Estimates, from a fitted model

Columns: ML-estimated bandgap [eV]; ML-estimated Debye characteristic temperature [kelvins]
Ge1 S3 Si1, 2.71 245
La1 Sc1 Se3, 1.33 257
K1 Nb1 Se3, 0.78 175
monoclinic I5 Ru1 Te1 (C2/c), 1.10 113
Ba7 Bi4 Se13, 1.04 184
LaBr2.95N0.05, 4.96 174
Cl2 O2 Zn3, 4.21 283
Cs2SnI0.47Cl5.53, 3.53 129
La0.12Ca0.88MnO3, 1.51 622
PtSe, 0.76 192
Pd1 S1 Si1, 1.05 398
Cs4Rb3BrO6, 2.80 153
BaFCl0.7Br0.3, 7.27 240
Cd3C5N8, 4.19 301
Hg4As2I2.6Br0.4, 1.54 120
Ce1 Fe2 Ge4 O12, 2.60 434
Na4ZnPt2I14, 1.51 112
Ge1 Hg1 S4 Sr1, 3.01 221
CdS0.25Te0.75, 1.47 166
rhombohedral NaIn0.43Sc0.57O2 (R-3m), 4.85 548
Sb2S2.4Se0.6, 1.48 206
B1 Cu1 Rb1 S3, 2.33 226
N1 Rb3, 1.06 103
orthorhombic Ga2 Ge1 Hf1 Te6 (Fdd2), 0.65 174